Approximate values from a learned model for possibly hypothetical materials (not simulated directly):

Formula & Space group & Case & Theory & Result \\
\hline
Sc6CoIn2 & P-62m & - & ML-DFT-r2SCAN & interband imaginary permittivity ε″ at 1.5 eV 19.0 \\
monoclinic MnAlZrO5 & P21/c, No. 14 & at 300 K & ML-r²SCAN+U & lattice thermal diffusivity α_L 2.40 mm²/s \\
In0.3125Ga0.6875As/In0.25Al0.75As0.4375Sb0.5625 heterostructure, strained to InP (001) & - & - & ML-HSE06 + SOC & predicted energy gap of In0.25Al0.75As0.4375Sb0.5625 1.36 eV \\
monoclinic Y(ClO3)3 & P21/c, No. 14 & - & ML-r²SCAN+rVV10 & stiffness coefficient c11 51 GPa \\
tetragonal Rb4TiO4 & P42/n, No. 86 & at 300 K & ML-DFT-r2SCAN & frequency ω at which the normalized cumulative κ_L reaches 50% 29.7 cm⁻¹ \\
tetragonal Y2MgRh & P4/mmm, No. 123 & - & ML-DFT-r2SCAN & density of states at the Fermi level 0.691 per eV per atom \\
Ni8Ru & I4/mmm & - & ML-DFT-r2SCAN & 450 nm reflectance 67.8 % \\
rhombohedral ZnHg3Te4O12 & R-3, No. 148 & - & ML-r²SCAN + SOC & k-linear conduction-band spin-splitting coefficient 0.0000 eV Å \\